Calculated results with some random noise added

monoclinic HfO2, C_O-Cu_i pair by approximate HSE06 (remark: the host may rearrange around C_O–Cu_i(+4); a level of C_O–Cu_i may be missing) -> association energy for C_O(+3) + Cu_i(+1) → C_O–Cu_i(+4) 0.02 eV